Wherever a method is named below, the value is a machine-learned estimate of what it would give, not a calculation or measurement. Some random noise has been added.

The binding energy (neutral pair relative to its separate neutral parts, positive if bound) for one O atom in an interstitial position and Sc at an interstitial site on neighbouring sites in C, according to ML-estimated HSE06, is 5.6 eV.
At the ML-estimated HSE06 level, the defect-defect binding energy for an extra Hf atom between lattice sites next to the N-on-Si substitution in silicon (remark: all defects neutral) is about 2.63 eV.
For the Mo(110)/baddeleyite-type HfO2(111) interface with an amount of H equivalent to 0.43 ML (remark: not checked against measurements), the work of separation after relaxation at the ML-estimated r2SCAN level of theory is 0.9 J/m².
Within the ML-estimated HSE06 approximation, the capture energy (drop in energy on adding one neutral interstitial to the neutral cluster) for the defect in Ge made by adding the F interstitial to the vacancy-centred BV cluster takes the value 2.7 eV.
ML-estimated r2SCAN+rVV10 | a layer of Al3Sc(111) on a substrate of B-ended HfB2(0001) (aluminium diboride structure) with 4.5e14 atoms/cm² of Cr sandwiched between them (remark: this method has passed no lab check, and failed one on pairs that react) | work of separation (relaxed separated slabs minus the joined interface, per unit area, with the impurity on its preferred side) | 3.6 J/m2
For a system consisting of an extra Zn atom between lattice sites and one Cu atom in place of a host Ge atom in adjacent positions in the SiGe (F-43m) lattice, the ML-estimated HSE06 association energy (energy released on pairing, with all species neutral) is 2.1 eV.
For reference, the ML-estimated r2SCAN film-substrate work of separation (including relaxation, with the impurity remaining on the surface where it is more stable) for the Ag(111)/VSi2(11-21) (C40 structure) interface after the addition of 9.5 atoms of Mg per square nanometre (remark: not checked against measurements) is 1.8 J/m2.
Using ML-estimated r2SCAN, we find that the segregation energy for a single W interstitial at the interface of Ge(111) with an overlayer of LaPt2 (remark: an idealized interface) is about -2.24 eV.
Property: neutral-state binding energy; system: the first-neighbour pair formed by the Be-on-Hf substitution and an extra Pd atom between lattice sites in monoclinic HfO2; ML-estimated HSE06 value: 5.9 eV.
The entry for an extra Ag atom between lattice sites paired with Mn at an interstitial site at nearest-neighbour distance in rutile SnO2 records the ML-estimated HSE06 neutral-pair binding energy (positive when the pair is more stable than its separate neutral parts) as about 0.3 eV.
The work of separation after relaxation for an overlayer of Os(0001) on B-ended aluminium diboride-type TiB2(0001) with a sheet density of 5.4e14 O atoms per cm² at the buried interface (remark: this method has passed no lab check, and failed one on pairs that react), according to ML-estimated r2SCAN+rVV10, is 1.6 J/m2.
Based on ML-estimated r2SCAN+rVV10, the relaxed interfacial work of separation for a film of Au(111) on FeSi-type CoSi(110) with 2/3 ML of H at the interface (remark: this method has passed no lab check, and failed one on pairs that react) is estimated at about 1.5 J/m2.
Property: work of separation after relaxation; system: Cd(0001) on litharge-type SnO(001) with H impurities at 8.7e14 cm⁻² between them (remark: this method failed a lab check: a work of adhesion's change between two substrates); ML-estimated r2SCAN+rVV10 value: 0.3 J/m².
The ML-estimated HSE06 data give the binding energy (cost of moving the two defects far apart, all species neutral) for a defect pair in CeO2 with Se substituting for O next to a single Al interstitial as -0.1 eV.
For Si containing Na at an interstitial site attached to the dopant-decorated vacancy Mg4V, we find the ML-estimated HSE06 trapping energy (energy released when the neutral cluster binds one more neutral interstitial) to be 1.63 eV.
